Task: estimate the ML-r2SCAN+rVV10 result for monolayer Sb$_{2}$Te$_{3}$/PdBi$_{2}$.
Answer: unrelaxed work of separation 0.4 J/m²